Within ML-r2SCAN shifted to the HSE06 gap + SOC, SrMgTi2O6 (C2/c) is found to have a n(0) of 1.88.